Surrogate-model predictions

zinc-blende InP, Cu(In) diffusing via V(In) with charge -5 by estimated HSE06 => migration barrier 1.78 eV
AlN, Hf interstitial [+2], wurtzite by surrogate r2SCAN => rate-limiting migration barrier 2.01 eV